These notes report only estimates from a machine-learned model of what the named methods would give, not calculations or measurements. Some random noise has been added.

For an Au$_\text{Al}$-Na$_\text{Al}$ pair in zinc-blende aluminum arsenide (F$\bar{4}$3m), the binding energy (neutral pair from neutral constituents, > 0 is attractive) at the ML-HSE06 level of theory is 0.4 eV.
The ML-HSE06 value of the pairing energy (energy cost of separating the pair) for neutral defects for the vacancy–P complex (V_O–P_Al) in alpha-Al2O3 (R-3c) is about 2.9 eV.
For a pair made of P at the O position and S at the O position (PO–SO) in monoclinic ZrO₂ (P2₁/c), the ML-HSE06 binding energy (positive if they attract) (between neutral defects) is 1.16 eV.
Note on the Ptᵢ-Feᵢ associate in rutile germanium dioxide: E_bind (energy released on pairing) for neutral pair from neutral constituents with ML-HSE06 is about 0.67 eV.
Our ML-HSE06 estimate of the E_bind for neutral defects (> 0 is attractive) for the Sb-Ti pair (Sb_Zn–Ti_i) in ZnO is 1.6 eV.
The entry for Br on O's site next to Sb on O's site in α-Al2O3 (R-3c) records the ML-HSE06 pairing energy for neutral defects (isolated defects minus complex) as 3.6 eV.
The binding energy (positive if they attract) (between neutral defects) obtained with ML-HSE06 for a Sn-for-Mo substitution complexed with Ta at an interstitial site in 2H-MoS2 (#194) is 1.6 eV.
The binding energy (positive if they attract) (between neutral defects) for a pair made of O-site Sb and N-site Ga in sinoite (disilicon dinitride oxide), according to ML-HSE06, is 2.20 eV.
The pair binding energy for neutral defects (positive means attraction) that ML-HSE06 assigns to the complex formed by Pd replacing Zr and Si replacing O in monoclinic ZrO$_{2}$ is about 3.76 eV.
For the pair binding energy (neutral pair from neutral constituents, > 0 is attractive) of phosphorus at the zinc position paired with calcium at the zinc position (P(Zn)–Ca(Zn)) in Te1 Zn1, ML-HSE06 yields 0.6 eV.
Within the ML-HSE06 approximation, the binding energy of the complex for neutral pair from neutral constituents (> 0 is attractive) for the W_{i}-Cr_{i} associate in CuAu-type In0.5Ga0.5As (an ordered alloy) takes the value 2.9 eV.
With exchange and correlation described by ML-HSE06, the neutral-state binding energy for 1L MoS₂ with Br substituting for S sitting right next to an added W atom on top of the layer is about 2.10 eV.
